{"formula": "ZnGa6SiAs8", "sg": "Pmm2, orthorhombic", "xc": "ML-r2SCAN", "mean linear thermal expansion at 300 K [ppm/K]": 6.5}
{"formula": "Y7SnIr6Os3 intermetallic", "sg": "R-3m, rhombohedral", "xc": "ML-r2SCAN, quasi-harmonic to first order", "mean linear thermal expansion at 300 K by r2SCAN [10⁻⁶/K]": 8.0}
{"formula": "Ta3B2", "sg": "P4/mbm", "xc": "ML-r2SCAN", "mean linear thermal expansion at 300 K [ppm/K]": 4.9}
{"formula": "HfAu3 intermetallic", "sg": "R32, rhombohedral", "xc": "ML-r2SCAN, quasi-harmonic to first order", "mean linear thermal expansion at 300 K by r2SCAN [10⁻⁶/K]": 13.2}
{"formula": "calcium neodymium aluminum oxide CaNdAlO4", "sg": "Pnma, orthorhombic", "xc": "ML-r2SCAN, quasi-harmonic to first order", "mean linear thermal expansion at 300 K by r2SCAN [10⁻⁶/K]": 7.2}
{"formula": "PtGa intermetallic", "sg": "Pnma, orthorhombic", "xc": "ML-r2SCAN", "mean linear thermal expansion at 300 K [ppm/K]": 11.7}
{"formula": "Na2Cu4Ag6Bi2O15", "sg": "P1", "xc": "ML-r2SCAN, quasi-harmonic to first order", "mean linear thermal expansion at 300 K by r2SCAN [10⁻⁶/K]": 10.4}
{"formula": "PbBeSiO4", "sg": "P1, triclinic", "xc": "ML-r2SCAN", "mean linear thermal expansion at 300 K [ppm/K]": 7.4}
{"formula": "Zr2RuPtBi2 intermetallic", "sg": "I-42d, tetragonal", "xc": "ML-r2SCAN, quasi-harmonic to first order", "mean linear thermal expansion at 300 K by r2SCAN [10⁻⁶/K]": 7.6}
{"formula": "orthorhombic La2TiO5", "xc": "ML-r2SCAN", "mean linear thermal expansion at 300 K [ppm/K]": 8.0}
{"formula": "calcium scandium oxide CaSc2O4", "sg": "R-3, rhombohedral", "xc": "ML-r2SCAN, quasi-harmonic to first order", "mean linear thermal expansion at 300 K by r2SCAN [10⁻⁶/K]": 5.2}
{"formula": "Mg2Ti2Nb7O19", "sg": "Imm2", "xc": "ML-r2SCAN", "mean linear thermal expansion at 300 K [ppm/K]": 4.3}